Rough figures, taken from calculations and perturbed at random

Calculations on the (C_N–S_N) defect complex in zinc-blende BN with approximate DFT-HSE06 yield an E_bind for C_N× + S_N• → (C_N–S_N)• (isolated defects minus complex) of 0.5 eV.
Calculations on the (P_Si–V_Si) defect complex in 3C-SiC (space group F4̄3m, cubic) with approximate DFT-HSE06 (remark: P_Si–v_Si can rearrange into a lower defect; v_Si can rearrange into a lower defect) yield an E_bind for Fermi energy at mid-gap (isolated defects minus complex) of 0.41 eV.